Surrogate-model predictions

Compound  Theory  Remark  Work of separation [J/m²]
Fm-3m Au(110) on Pm-3m SrZrO3(100)  ML-r2SCAN+rVV10  this method failed a lab check: work of separation  1.3
P63/mmc Tb(10-11) on Fm-3m MgO(100)  ML-r2SCAN+rVV10  this method failed a lab check: work of separation  0.83
SrMg$_{2}$As$_{2}$(10-11) on a BaMg$_{2}$P$_{2}$(10-11) substrate  ML-r2SCAN+rVV10  -  1.31
WP$_{2}$(111) on a CoPt(100) substrate  ML-r2SCAN+rVV10  -  3.51
P63/mmc Zn(0001) on P63/mcm Nb5N6(0001)  ML-r2SCAN+rVV10  -  2.02
bixbyite-type Pr$_{2}$O$_{3}$(100) on a TmOI(001) substrate  ML-r2SCAN+rVV10  -  0.87
interface between Ca(001) and MnP-structured PdSi(111)  ML-r2SCAN+rVV10  this method has passed no lab check, and failed one on pairs that react  2.25
TlBr(110) on a Lu$_{2}$Ti$_{2}$O$_{7}$(110) substrate  ML-r2SCAN+rVV10  -  0.51
HfB$_{2}$(11-20) on a ZrMo$_{2}$(100) substrate  ML-r2SCAN+rVV10  -  5.4
P4/mmm FePt(001) on Pm-3m YbIn(110)  ML-r2SCAN+rVV10  -  2.94
P4/mmm MnAl(001) on P4/mbm YB4(110)  ML-r2SCAN+rVV10  -  3.74
GaS(0001) on a TbAsO$_{4}$(100) substrate  ML-r2SCAN+rVV10  -  0.35
Fm-3m Ag(110) on C2/m CoGe(110)  ML-r2SCAN+rVV10  -  2.15
MgAg(110) on a Pt(100) substrate  ML-r2SCAN+rVV10  -  4.18
Pm-3m ThRh3(111) on Pm-3m HfIr3(111)  ML-r2SCAN+rVV10  -  4.94
TmAu(110) on a CdCl$_{2}$(0001) substrate  ML-r2SCAN+rVV10  this method failed a lab check: work of separation  0.82
GdVO$_{4}$(100) on a PbTe(110) substrate  ML-r2SCAN+rVV10  -  0.64
TaB(001) on an YbPd(111) substrate  ML-r2SCAN+rVV10  -  3.39
I41/amd Sn(110) on P3121 AlPO4(0001)  ML-r2SCAN+rVV10  this method failed a lab check: work of separation  0.89
interface between Tl(0001) and rock salt-structured TaC(110)  ML-r2SCAN+rVV10  this method has passed no lab check, and failed one on pairs that react  1.93
Pd$_{2}$Si(11-21) on a HgIn(01-12) substrate  ML-r2SCAN+rVV10  -  1.79
CoAl(100) on a Ta$_{4}$AlC$_{3}$(0001) substrate  ML-r2SCAN+rVV10  -  6.59
IrAs$_{3}$(110) on a CuInSe$_{2}$(110) substrate  ML-r2SCAN+rVV10  -  1.24
Pa(110) on a cubic ZnS(110) substrate  ML-r2SCAN+rVV10  this method failed a lab check: work of separation  2.09
interface between Mo(110) and TiSi-terminated Mn5Si3-structured Ti$_{5}$Si$_{3}$(0001)  ML-r2SCAN+rVV10  this method has passed no lab check, and failed one on pairs that react  4.5
NbO(100) on a KSmS$_{2}$(0001) substrate  ML-r2SCAN+rVV10  this method failed a lab check: work of separation  0.58
Im-3m Fe(100) on P63/mmc Hf(0001)  ML-r2SCAN+rVV10  -  5.09
Fm-3m Fe3Al(100) on I4/mmm MoSi2(101)  ML-r2SCAN+rVV10  -  4.21
I41/amd Sn(110) on Pm-3m ZrIr3(100)  ML-r2SCAN+rVV10  -  3.87
MgSiAs$_{2}$(101) on a Mg$_{2}$NF(001) substrate  ML-r2SCAN+rVV10  -  0.85
Ca$_{2}$Nb$_{2}$O$_{7}$(110) on an YAlO$_{3}$(001) substrate  ML-r2SCAN+rVV10  -  0.93
Ni$_{3}$Si(111) on a Sb(0001) substrate  ML-r2SCAN+rVV10  -  1.61